SrCa<sub>3</sub>SiB<sub>2</sub> (space group I4/mmm) by ML-r2SCAN, from the Fermi surface → ⟨ħω_p⟩ 2.30 eV
MgPd<sub>4</sub>PtAs (space group P4/mmm) by ML-r2SCAN → plasma energy 4.39 eV
Pt<sub>3</sub>Ti<sub>2</sub>As (space group Cmcm) by ML-r2SCAN → plasma energy 2.83 eV
MgSc<sub>12</sub>BeIn<sub>4</sub>O<sub>2</sub> (space group P-6m2) by ML-r2SCAN → plasma energy 1.75 eV
Ce2IrP (space group Cm) by ML-r2SCAN → plasma energy 1.16 eV
Sr<sub>2</sub>Pt<sub>4</sub>InAl<sub>3</sub> (space group P-4m2) by ML-r2SCAN → plasma energy 4.72 eV
Au8Sn2Sb (space group P4/mmm) by ML-r2SCAN → plasma energy 5.92 eV
Pt6AgSn2 (space group P42/mnm) by ML-r2SCAN → plasma energy 4.25 eV
La<sub>3</sub>PdCo<sub>3</sub> (space group C2/m) by ML-r2SCAN → plasma energy 1.65 eV
Y<sub>3</sub>MgAl<sub>6</sub>Au<sub>8</sub> (space group R-3m) by ML-r2SCAN → plasma energy 4.41 eV
In<sub>2</sub>Co<sub>3</sub>Ge (space group P6<sub>3</sub>/mmc) by ML-r2SCAN → plasma energy 2.61 eV
CaMnTiN<sub>3</sub> (space group Pnma) by ML-r2SCAN → Drude plasma frequency calculated with r2SCAN 1.45 eV
NiPdPtAl (space group Pmmm) by ML-r2SCAN → plasma energy 4.62 eV
PtCaSb (space group P2<sub>1</sub>/c) by ML-r2SCAN → plasma energy 1.82 eV
NbNiHC (space group P3m1) by ML-r2SCAN → plasma energy 3.15 eV
Cu<sub>6</sub>InAl (space group Pmm2) by ML-r2SCAN → plasma energy 7.95 eV